ML-r²SCAN gives largely disordered VNb in contact with Al2O3, with 4.5 interfacial O atoms per nm² (remark: a learned potential made the glass) an ideal work of separation with unrelaxed surfaces of 2.47 J/m^2.
ML-r²SCAN gives Sr2PoO (space group P4/nmm) an average linear thermal expansion coefficient at 300 K of 14.8 10⁻⁶/K.
ML-r²SCAN+U gives BiFe4BaO7 (space group P21) a shear elastic modulus of 25.6 GPa.
ML-r²SCAN+rVV10 predicts that NbSi2(0001) on top of MgPdF6(0001) (remark: this method failed a lab check) has a work of separation of 4.57 J/m^2.